{"compound": "barium titanate/calcium zirconate interface, coherently strained to (001)-oriented SmScO₃", "method": "an ML model of a dielectric-dependent hybrid + SOC", "remark": "this method failed a lab check", "VBM of the first layer relative to the second layer [eV]": 0.81}
{"compound": "KTaO3/LaScO3 on SrTiO3(001)", "method": "an ML model of a dielectric-dependent hybrid + SOC", "remark": "this method failed a lab check", "VBM of the first layer relative to the second layer [eV]": -0.29}
{"compound": "β-Al₀.₅In₀.₅GaO₃/β-(In₀.₂₅Ga₀.₇₅)₂O₃ interface, coherently strained to (010)-oriented β-Al₀.₅Ga₁.₅O₃", "method": "an ML model of a dielectric-dependent hybrid + SOC", "remark": "this method failed a lab check", "VBM of the first layer relative to the second layer [eV]": 0.18}
{"compound": "silver niobate/potassium tantalate interface, coherently strained to (001)-oriented K₀.₅Ag₀.₅TaO₃", "method": "an ML model of a dielectric-dependent hybrid + SOC", "remark": "this method failed a lab check", "VBM of the first layer relative to the second layer [eV]": 0.88}
{"compound": "β-Al₁.₂₅In₀.₅Ga₀.₂₅O₃/β-AlIn₀.₅Ga₀.₅O₃ interface, coherently strained to (001)-oriented β-Al₀.₂₅Ga₁.₇₅O₃", "method": "an ML model of a dielectric-dependent hybrid + SOC", "remark": "this method failed a lab check", "VBM of the first layer relative to the second layer [eV]": -0.15}
{"compound": "lead titanate/K₀.₅Ag₀.₅Ta₀.₇₅Sb₀.₂₅O₃ interface, coherently strained to (001)-oriented CaTiO₃", "method": "an ML model of a dielectric-dependent hybrid + SOC", "remark": "this method failed a lab check", "VBM of the first layer relative to the second layer [eV]": 1.14}
{"compound": "β-AlIn₀.₅Ga₀.₅O₃/β-Al₁.₂₅In₀.₅Ga₀.₂₅O₃ interface, coherently strained to (010)-oriented β-Ga₂O₃", "method": "an ML model of a dielectric-dependent hybrid + SOC", "remark": "this method failed a lab check", "VBM of the first layer relative to the second layer [eV]": 0.09}
{"compound": "K0.5Na0.5Ta0.75Sb0.25O3/PbZr0.5Ti0.5O3 on NdScO3(001)", "method": "an ML model of a dielectric-dependent hybrid + SOC", "remark": "this method failed a lab check", "VBM of the first layer relative to the second layer [eV]": -1.25}
{"compound": "β-Al₀.₅In₀.₅GaO₃/β-(Al₀.₂₅Ga₀.₇₅)₂O₃ interface, coherently strained to (010)-oriented β-Al₁.₅In₀.₂₅Ga₀.₂₅O₃", "method": "an ML model of a dielectric-dependent hybrid + SOC", "remark": "this method failed a lab check", "VBM of the first layer relative to the second layer [eV]": 0.21}
{"compound": "β-(Al₀.₂₅Ga₀.₇₅)₂O₃/β-AlIn₀.₅Ga₀.₅O₃ interface, coherently strained to (2̄01)-oriented β-Al₁.₅Ga₀.₅O₃", "method": "an ML model of a dielectric-dependent hybrid + SOC", "remark": "this method failed a lab check", "VBM of the first layer relative to the second layer [eV]": -0.36}
{"compound": "potassium tantalate/lead metastannate interface, coherently strained to (001)-oriented NdScO₃", "method": "an ML model of a dielectric-dependent hybrid + SOC", "remark": "this method failed a lab check", "VBM of the first layer relative to the second layer [eV]": -0.56}
{"compound": "sodium tantalate/calcium hafnate interface, coherently strained to (001)-oriented NaNbO₃", "method": "an ML model of a dielectric-dependent hybrid + SOC", "remark": "this method failed a lab check", "VBM of the first layer relative to the second layer [eV]": -0.06}